Estimates from a network trained on simulations for materials that may not exist (not calculations).

ML-r²SCAN run on MgMn6O12 (Cc, #9) finished: estimated band gap = 0.84 eV
ML-r²SCAN run on Al (Fm-3m, #225), dilute Sr impurity finished: heat of solution from its element = 1.71 eV
ML-r²SCAN run on VO(PO4) (Cmcm) finished: electron effective mass = 2.69 m_e
ML-r²SCAN with HSE06 band edges run on KNb3O8 (Cmcm, #63), O-site F (F_O) (remark: further charges may be stable) finished: transition level above valence band (+1/0) = 3.75 eV
ML-r²SCAN run on NaMg4SbO7 (P6_3mc, #186) finished: electronic permittivity = 3.10
ML-r²SCAN run on crystalline Rh on an a-ZrO2 substrate, with 4.5 O/nm² at the interface (remark: a learned potential made the glass) finished: unrelaxed work of separation = 1.85 J/m²
ML-r²SCAN+rVV10 run on Pr2Sm4Fe3Se12 (I-42d, #122) finished: bulk modulus = 69 GPa
ML-r²SCAN with HSE06 band edges run on La3In on top of AlGaN2(000-1) (remark: this method failed a lab check) finished: electron barrier = 1.97 eV
ML-HSE run on non-crystalline silicon aluminum oxynitride (Si0.61Al0.39O1.547N0.172) (remark: a learned potential made the glass) finished: estimated gap with tail states = 4.99 eV
ML-r²SCAN run on Hf2SiN (P6_3/mmc, #194), (0001) surface plane finished: work function = 4.74 eV
ML-r²SCAN+rVV10 run on Cu(001) on a ThO2(110) substrate (remark: this method failed a lab check) finished: work of separation = 1.06 J/m²
ML-HSE06+SOC run on In0.3125Al0.3125Ga0.375As0.5Sb0.5/In0.6875Ga0.3125P on GaSb(001) (remark: this method failed a lab check) finished: hole barrier from the first layer into the second = 0.34 eV